Surrogate-model predictions for materials that may not exist (not calculations).

## Bi$_{3}$PoCl$_{7}$ in #156
ML-r2SCAN+rVV10 results
effective hole mass: 3.9 m0

## Rb$_{4}$TlF$_{5}$ in #79
ML-DFT (r2SCAN) results
effective hole mass: 2.47 m0

## RbBaHgSb in #216
ML-r2SCAN+rVV10 results
effective hole mass: 0.49 m0

## Y3GaO6 in Ia-3
ML-DFT (r2SCAN) results
effective hole mass: 3.4 m0

## Bi3Se2SbO12 in P1
ML-r2SCAN+rVV10, without spin-orbit coupling, averaged at 300 K, over all directions results
mean hole effective mass m$_{h}$*: 3.5 m0

## LiTlSnSe$_{2}$ in #12
ML-r2SCAN+rVV10 results
effective hole mass: 0.46 m0

## C$_{22}$H$_{13}$F in #4
ML-r2SCAN+rVV10 results
effective hole mass: 6.9 m0

## Na6CaSe5O17 in P31m
ML-DFT (r2SCAN) results
effective hole mass: 8.6 m0

## Cd$_{2}$AsCl$_{2}$ in #14
ML-DFT (r2SCAN) results
effective hole mass: 0.56 m0

## KCdNpCl$_{6}$ in #163
ML-r2SCAN+U results
effective hole mass: 43 m0

## Al2IrO6 in Pnnm
ML-DFT (r2SCAN) results
effective hole mass: 2.66 m0

## Pr$_{3}$MoO$_{7}$ in #19
ML-r2SCAN+U results
effective hole mass: 8.6 m0

## Cu$_{2}$ReO$_{3}$(SO$_{3}$) in #57
ML-DFT (r2SCAN) results
effective hole mass: 6.2 m0

## AuRhS$_{2}$ in #166
ML-DFT (r2SCAN) results
effective hole mass: 0.93 m0

## FrRbLiH$_{3}$ in #11
ML-DFT (r2SCAN) results
effective hole mass: 2.12 m0

## CsCuUS$_{3}$ in #71
ML-r2SCAN+rVV10 results
effective hole mass: 5.1 m0

## Li2PoBr6 in Fm-3m
ML-r2SCAN+rVV10 results
effective hole mass: 1.88 m0

## K$_{3}$VTe$_{4}$ in #217
ML-r2SCAN+rVV10 results
effective hole mass: 0.81 m0

## NiFeInO$_{4}$ in #11
ML-r2SCAN+U results
effective hole mass: 2.61 m0

## NaAg3TiS4 in P-43m
ML-DFT (r2SCAN) results
effective hole mass: 0.87 m0

## Rb2ZnSi2O6 in C2221
ML-DFT (r2SCAN) results
effective hole mass: 5.6 m0

## Na$_{6}$NiS$_{4}$ in #186
ML-DFT (r2SCAN) results
effective hole mass: 6.8 m0

## Rb$_{3}$SrAc$_{2}$BiSe$_{9}$ in #109
ML-r2SCAN+rVV10 results
effective hole mass: 1.21 m0

## Cs$_{3}$HgNi$_{2}$F$_{9}$ in #164
ML-r2SCAN+U results
effective hole mass: 5.2 m0

## KAsS2 in C2/c
ML-r2SCAN+rVV10 results
effective hole mass: 1.93 m0

## C$_{12}$H$_{9}$BrN$_{2}$O in #2
ML-r2SCAN+rVV10 results
effective hole mass: 7.2 m0

## Na$_{3}$As in #191
ML-r2SCAN+rVV10 results
effective hole mass: 1.48 m0

## H$_{21}$C$_{16}$S$_{2}$N$_{3}$O$_{6}$ in #2
ML-r2SCAN+rVV10 results
effective hole mass: 10.1 m0

## Tl$_{5}$Br$_{2}$F$_{3}$ in #12
ML-r2SCAN+rVV10 results
effective hole mass: 0.94 m0

## CeCdPO in #2
ML-DFT (r2SCAN) results
effective hole mass: 14.2 m0

## Ti5In4PbO17 in I-4m2
ML-DFT (r2SCAN) results
effective hole mass: 1.98 m0

## K$_{3}$HoTlGa$_{3}$Ge$_{3}$Se$_{14}$ in #146
ML-r2SCAN+rVV10 results
effective hole mass: 2.47 m0